| compound | symmetry | system | method | work function [eV] |
|---|---|---|---|---|
| V2ReIn intermetallic | #225 | (210) facet | ML-DFT-r2SCAN | 4.22 |
| Mn3Ni | P21/m | (110) surface | ML-DFT-r2SCAN | 4.17 |